Task: estimate the ML-DFT (r2SCAN) result for AuBiSb (P2₁/c).
Answer: cohesive energy per atom with spin-orbit coupling (SOC) 2.7 eV atom⁻¹

Q: What does ML-DFT (r2SCAN) give for Ni₅Ti₃ (P6₃/mcm)?
A: The average speed of sound is 3.2 km/s.

Q: What does ML-r2SCAN+U give for YPbSbO₆ (Pna2₁)?
A: The average volume per atom is 13 A^3/atom.

Q: What does ML-DFT (r2SCAN) give for IrBa₂Al₂ (Cmmm)?
A: The imaginary part of the interband dielectric function at 0.5 eV is 31.